Please note that all values here are machine-learned estimates of the indicated method's results, not actual calculations or measurements. Some random noise has been added.

Based on ML-predicted r2SCAN, the dopant segregation energy for interstitial Cu at the SiGe(110) face beneath a layer of NbC (remark: an idealized interface) is estimated at about -1.35 eV.
This section concerns Cr on the Ge sublattice in the first coordination shell of a single Sb atom replacing Si in SiGe, ordered as zinc blende (the real alloy is random), whose pair binding energy (neutral charge states, negative if unbound) in ML-predicted HSE06 is about 2.0 eV.
Method: ML-predicted r2SCAN; property: interfacial segregation energy; structure: a single As atom replacing Ge located at the Ge(110)/Be boundary (remark: an idealized interface); value: -0.89 eV.
The value we adopt for the ML-predicted r2SCAN segregation energy (dopant energy at the best interface site minus that inside the semiconductor) of Sn on the Si sublattice at an interface site in the Ta2Si (CuAl2 type)/SiGe(001) stack (remark: an idealized interface) is 0.26 eV.
For Sc at an interstitial site at an interface site in the Co/Si(001) stack (remark: an idealized interface), ML-predicted r2SCAN gives the segregation energy per dopant atom as -3.0 eV.
Note that the ML-predicted HSE06 interstitial detachment energy (cost of moving the added interstitial far from the cluster, all species neutral) for the complex formed when an extra F atom between lattice sites joins a vacancy whose nearest neighbours include one Te in Ge (Fd-3m) is 1.8 eV.
What does ML-predicted HSE06 give for the defect-defect binding energy of one N atom adsorbed on the sheet and substitutional Sn on the Mo site side by side in monolayer MoS2 (remark: all defects neutral)? about 0.4 eV.
Using ML-predicted r2SCAN, we find that the work of separation for K(110) on TiAl-ended antiperovskite-type Ti3AlC(001) with an amount of C equivalent to 0.43 ML trapped beneath the film (remark: not checked against measurements) is 0.5 J/m².
[ML-predicted HSE06] The pair stabilization energy (energy saved by combining two neutral defects into a neutral complex) for interstitial Ta as a nearest neighbour of substitutional Cu in Si is 2.28 eV.
For the best-site segregation energy (interface minus semiconductor interior) of one F atom in an interstitial position at the plane of contact between Re and SiGe(001) (remark: an idealized interface), ML-predicted r2SCAN yields -0.8 eV.
At the ML-predicted r2SCAN+rVV10 level, the work of separation after relaxation for a layer of Co(0001) on a substrate of WSi2(001) (molybdenum disilicide structure) with 13.0 atoms/nm² of Mg sandwiched between them (remark: this method has passed no lab check, and failed one on pairs that react) is 2.1 J/m².
ML-predicted r2SCAN | Zn(0001) deposited over an amount of H equivalent to 1/4 ML on rhombohedral trifluoride-type AlF3(11-20) (remark: not checked against measurements) | relaxed work of separation (impurity left on the energetically preferred surface) | 0.1 J/m²
